Estimates for ideal, clean interfaces

| formula | functional | remark | work of separation W_sep [J/m²] |
|---|---|---|---|
| B2 NdCd(111) deposited on ilmenite-type CaSnO3(0001) | ML-estimated r²SCAN+rVV10 | this method failed a lab check: work of separation | 1.99 |
| tetragonal LaCuOSe(100) deposited on hexagonal BeO(10-10) | ML-estimated r²SCAN+rVV10 | - | 0.98 |
| tetragonal WSi2(101) deposited on rhombohedral MoB2(10-11) | ML-estimated r²SCAN+rVV10 | - | 4.15 |
| tetragonal Pt2Si(101) deposited on orthorhombic Nd2S3(101) | ML-estimated r²SCAN+rVV10 | this method failed a lab check: work of separation | 1.09 |
| tetragonal FePt(001) deposited on tetragonal MoSi2(110) | ML-estimated r²SCAN+rVV10 | - | 4.43 |
| MgCu2-type YPt2(100) deposited on hexagonal PtSb(10-10) | ML-estimated r²SCAN+rVV10 | - | 2.47 |
| monoclinic MoO2(010) deposited on layered perovskite Ca3Ti2O7(110) | ML-estimated r²SCAN+rVV10 | this method failed a lab check: work of separation | 0.9 |
| hexagonal C(0001) deposited on half-Heusler TmNiSb(100) | ML-estimated r²SCAN+rVV10 | this method failed a lab check: work of separation | 0.68 |
| cubic MgAg(100) deposited on cubic Ir3Ge7(100) | ML-estimated r²SCAN+rVV10 | - | 1.9 |
| body-centered cubic Ra(110) deposited on orthorhombic PdSi(101) | ML-estimated r²SCAN+rVV10 | - | 1.8 |
| antifluorite Ir2P(110) deposited on CaF2-type NiSi2(111) | ML-estimated r²SCAN+rVV10 | - | 3.04 |
| cubic MgAu(111) deposited on orthorhombic WP2(111) | ML-estimated r²SCAN+rVV10 | - | 1.94 |
| cubic AlP(100) deposited on orthorhombic perovskite KNbO3(100) | ML-estimated r²SCAN+rVV10 | - | 1.07 |
| hexagonal InN(10-10) deposited on orthorhombic LaOS(110) | ML-estimated r²SCAN+rVV10 | - | 1.37 |
| cubic LaNi2(110) deposited on CsCl-type TiTc(110) | ML-estimated r²SCAN+rVV10 | - | 3.53 |
| HfO2(001) [Pbca] deposited on cubic KCl(100) | ML-estimated r²SCAN+rVV10 | - | 0.6 |